Estimated by a model fitted to DFT

[estimated HSE06] α-aluminum(III) oxide, carbon-tantalum pair (C_Al–Ta_Al): pair binding energy ((C_Al–Ta_Al)′ formed from C_Al′ + Ta_Al×, energy cost of separating the pair) = 3.17 eV
[estimated HSE06] monoclinic ZrO2 in P21/c, C on O's site next to a vacancy of Zr: pair binding energy ((C_O–v_Zr)′′ formed from C_O•• + v_Zr′′′′, energy cost of separating the pair) = 3.85 eV
[estimated HSE06] InGaZnO4 in P2/m, Hf on Ga's site next to Si on O's site, an ordered alloy: pair binding energy (neutral defects, energy cost of separating the pair) = 1 eV
[ML-predicted HSE06] elemental silicon-I, hydrogen-sodium pair (Hᵢ–Naᵢ): pair binding energy ((Hᵢ–Naᵢ)× formed from Hᵢ′ + Naᵢ•, energy cost of separating the pair) = 1 eV
[estimated HSE06] 4H-carborundum in P6₃mc, diffusion of the N_C-v_C complex, q = +3: migration barrier = 4.41 eV
[ML-HSE06] monoclinic HfO2 in P21/c, Cu on Hf's site next to N on O's site: pair binding energy ((Cu_Hf–N_O)× formed from Cu_Hf′ + N_O•, energy cost of separating the pair) = 2.64 eV
[ML-HSE06] monoclinic gallium sesquioxide, phosphorus-zinc pair (P_Ga–Zn_Ga): pair binding energy (Fermi level at the host's own trapped hole's level, energy cost of separating the pair) = 0.01 eV